# ML estimates for possibly hypothetical materials

* SrSn3(PO4)4 (P21): ML-DFT-r2SCAN high-frequency relative permittivity 2.97
* TiFe2La (P4/mmm, No. 123): ML-DFT-HSE06 estimated band gap 0.00 eV
* Hf8Mg3TaSi8Pd4 (P4/nbm, No. 125): ML-DFT-HSE06 estimated band gap 0.00 eV
* Na2MgI4 (Fd-3m, No. 227): ML-DFT-r2SCAN high-frequency dielectric constant ε_∞ (r2SCAN) 3.16